RbAlTe₂ (I4/mcm) | ML-r2SCAN+rVV10 (remark: without LO-TO splitting) | maximum zone-center phonon frequency (no LO-TO splitting): 348 cm^-1
FePtInO₅ (R3m) | ML-r2SCAN+U (remark: without LO-TO splitting) | maximum zone-center phonon frequency (no LO-TO splitting): 703 cm^-1
Fe2CrF9 (P-3m1) | ML-r2SCAN+U (remark: without LO-TO splitting) | maximum zone-center phonon frequency (no LO-TO splitting): 668 cm^-1
V₃Bi₃O₁₀F₂ (Pnn2) | ML-r2SCAN+U (remark: without LO-TO splitting) | maximum zone-center phonon frequency (no LO-TO splitting): 905 cm^-1